Surrogate-model predictions

[estimated r²SCAN+rVV10] YIr2(100) on top of CaHBr(001) (remark: this method failed a lab check: work of separation): interface separation energy = 0.5 J/m²
[estimated r²SCAN+rVV10] WSi2(110) with a Ce(111) overlayer (remark: this method has passed no lab check, and failed one on pairs that react): work of interfacial separation per unit area = 3.1 J/m²
[estimated r²SCAN+rVV10] cubic GaN(110) on top of CdCN2(01-12): interface separation energy = 0.9 J/m²
[estimated r²SCAN+rVV10] TaS3(10-2) on top of SrIn2O4(001) (remark: this method failed a lab check: work of separation): interface separation energy = 0.8 J/m²
[estimated r²SCAN+rVV10] LuRh2(111) on top of ZrH2(101): interface separation energy = 3.1 J/m²
[estimated r²SCAN+rVV10] ZnCr2O4(100) on top of ZnSnAs2(100): interface separation energy = 1.7 J/m²
[estimated r²SCAN+rVV10] ZrSi(210) with an Al(001) overlayer (remark: this method has passed no lab check, and failed one on pairs that react): work of interfacial separation per unit area = 2.3 J/m²
[estimated r²SCAN+rVV10] Ru(10-11) on top of BaHI(001) (remark: this method failed a lab check: work of separation): interface separation energy = 0.9 J/m²
[estimated r²SCAN+rVV10] cubic CdSe(100) on top of SiS2(010): interface separation energy = 0.2 J/m²
[estimated r²SCAN+rVV10] Pnma IrSi(010) on Pm-3m ErMg(111): interface separation energy = 3.5 J/m²
[estimated r²SCAN+rVV10] HoRh(100) on top of Si(111) (remark: this method failed a lab check: work of separation): interface separation energy = 4.2 J/m²
[estimated r²SCAN+rVV10] Rh(001) on NiGe(111) (MnP structure) (remark: this method has passed no lab check, and failed one on pairs that react): work of interfacial separation per unit area = 4.3 J/m²